Estimates from a network trained on simulations

Formula	Symmetry	Case	Theory	Remark	Result
rubidium copper hafnium sulfide RbCuHfS$_{3}$	No. 63	temperature: 300	ML-r²SCAN+rVV10	-	κ$_{L}$ (avg., isotopically pure, 300 K, r2SCAN-BTE) 3.03 W m⁻¹ K⁻¹
cesium strontium antimonide CsSrSb	No. 129	-	ML-r²SCAN+rVV10	-	effective mass of electrons 0.35 m_e
strontium stannate/strontium hafnate, coherently strained to (001)-oriented Ba$_{0.5}$Sr$_{0.5}$TiO$_{3}$	-	-	an ML model of a dielectric-dependent hybrid+SOC	this method failed a lab check	valence band lineup (SrSnO$_{3}$ measured from SrHfO$_{3}$) -0.26 eV
VCr2C2	Cmcm	-	ML-r²SCAN	-	free-carrier plasma frequency 2.88 eV